Calculated results with some random noise added

1. 4H-SiC, nearest-neighbor pair of S replacing a C atom and B in place of one C atom: approximate HSE06 pair binding energy for a Fermi level at the conduction band's bottom 0.42 eV